K₂HgGeTe₄(101) surface (#121) by ML-r2SCAN+rVV10 → estimated band gap at the surface 0.5 eV
La₃SbN₂(111) surface (#59) by ML-DFT-r2SCAN → estimated band gap at the surface 0.1 eV
Sb₂TeSe₂(201) surface (#111) by ML-r2SCAN+rVV10 → estimated band gap at the surface 0.3 eV
Cu₂Al₂O₅(110) surface (#33) by ML-DFT-r2SCAN → estimated band gap at the surface 0.4 eV
SrSnGeO5 (C2/c), (100) surface by ML-DFT-r2SCAN → estimated band gap at the surface 2.6 eV
Rb₂NaMnO₄(001) surface (#11) by ML-r2SCAN+U → estimated band gap at the surface 2.0 eV
SiS₂(011̄1) surface (#164) by ML-r2SCAN+rVV10 → estimated band gap at the surface 1.6 eV
HgAs₂(001) surface (#92) by ML-r2SCAN+rVV10 → estimated band gap at the surface 0.5 eV
ZnRhF6 (R-3), (10-11) surface by ML-DFT-r2SCAN → estimated band gap at the surface 0.2 eV
Ga₄Te₃(120) surface (#58) by ML-r2SCAN+rVV10 → estimated band gap at the surface 0.4 eV
Zn₂SnAs₂Se(114) surface (#119) by ML-r2SCAN+rVV10 → estimated band gap at the surface 0.4 eV
IVF6 (P42/mcm), (102) surface by ML-DFT-r2SCAN → estimated band gap at the surface 1.4 eV
SrCrO₄(100) surface (#62) by ML-DFT-r2SCAN → estimated band gap at the surface 2.7 eV
Sr₃HfO₅(111) surface (#140) by ML-DFT-r2SCAN → estimated band gap at the surface 2.1 eV
Mg₂ZnSiSe₂S₂(012) surface (#42) by ML-DFT-r2SCAN → estimated band gap at the surface 1.5 eV
YSiO₃F(121) surface (#1) by ML-DFT-r2SCAN → estimated band gap at the surface 5.0 eV
Bi₂Cr₂O₉(001) surface (#5) by ML-r2SCAN+rVV10 → estimated band gap at the surface 2.1 eV
FeSi₁₆O₃₂(110) surface (#10) by ML-DFT-r2SCAN → estimated band gap at the surface 1.2 eV
SrSmLiS₃(121) surface (#62) by ML-DFT-r2SCAN (remark: 4f levels left out) → estimated band gap at the surface 2.1 eV
CdTiN₂(110) surface (#33) by ML-DFT-r2SCAN → estimated band gap at the surface 1.3 eV
BiSbO₃(111̄) surface (#15) by ML-DFT-r2SCAN → estimated band gap at the surface 2.5 eV
CaScS2F (P4/nmm), (111) surface by ML-DFT-r2SCAN → estimated band gap at the surface 0.4 eV
SrGa₄O₇(311̄) surface (#15) by ML-DFT-r2SCAN → estimated band gap at the surface 2.5 eV
Ca4Sb2O (I4/mmm), (210) surface by ML-DFT-r2SCAN → estimated band gap at the surface 1.0 eV